Formula & Functional & Density [g/cm³] \\
\hline
amorphous Se$_{0.65}$S$_{0.18}$Si$_{0.11}$Ge$_{0.06}$ & an ML model of a learned potential & 3.34 \\
amorphous Ge$_{0.58}$Te$_{0.25}$Sb$_{0.17}$ & an ML model of a learned potential & 5.33 \\
amorphous Te32Se68 & an ML model of a learned potential & 4.77 \\
amorphous As21Ge8Si9Te62 & an ML model of a learned potential & 5.05 \\
amorphous Ge$_{0.42}$Te$_{0.39}$As$_{0.13}$Ga$_{0.06}$ & an ML model of a learned potential & 5.23 \\
amorphous La74As23U3 oxide & an ML model of a learned potential & 5.57 \\
amorphous silicon titanium oxynitride (Si$_{0.86}$Ti$_{0.14}$O$_{1.106}$N$_{0.596}$) & an ML model of a learned potential & 2.70 \\
amorphous As13Ge6Cu12Te69 & an ML model of a learned potential & 5.44 \\
amorphous Te$_{0.81}$Si$_{0.11}$S$_{0.08}$ & an ML model of a learned potential & 5.12 \\
amorphous Si$_{0.45}$Sr$_{0.29}$Al$_{0.21}$Ti$_{0.05}$O$_{1.6}$ & an ML model of a learned potential & 3.12 \\
amorphous Te$_{0.37}$As$_{0.32}$S$_{0.18}$Se$_{0.13}$ & an ML model of a learned potential & 4.63 \\
amorphous Si$_{0.87}$Sr$_{0.13}$O$_x$ & an ML model of a learned potential & 2.50 \\